Estimates, from a fitted model

# ML-estimated Young's modulus [GPa]
rhombohedral Ce3N4 (R-3m) | 164
Ba3Pt | 15.2
Sm2Ge4Te7 | 57
Ir0.2Fe0.8C | 276
Nb3Hf2Si2N3 | 336
Cr0.06Mo0.94C0.97 | 524
Hf1.9Zr0.1SnC | 215
PdMo | 284
orthorhombic OsGe2 (Pmmn) | 242
CuAlN2 | 203
Hf0.99Dy0.01 | 142
AlMoPd | 216
NbRuO4 | 234
orthorhombic Al4NdZr (Pmma) | 160
Au0.85H0.15 | 66
Cr0.58Mo0.42B2 | 437
Cr12Ti | 277
Ta0.033Ti0.65Mn0.24CO0.077 | 394
Ti0.74W0.26C | 512
Ti1.73Cr6.27O0.02 | 241
RhCu | 188
V0.83Nb0.17 | 104
SrIn2C2 (P-3m1) | 133
Ti2V3Si4Ni | 282
V2S0.7Al19.5 | 131
Mn85Si15 | 194
Zr3Co2 | 103
FeY3 | 62
CaSbPt | 97
Ti3Si | 185
Ta2CN | 474
Ir2Tm2S7 | 129